Surrogate-model predictions

zirconium disilicide (010) [Cmcm]/LuMg(111) [Pm-3m]; ML-estimated r²SCAN+rVV10; interfacial work of separation 3.23 J/m2